Approximate values from a learned model for known or invented materials (not simulated directly):

ThRh3C (Pm-3m)
functional: ML-r2SCAN+rVV10
elastic shear modulus: 59 GPa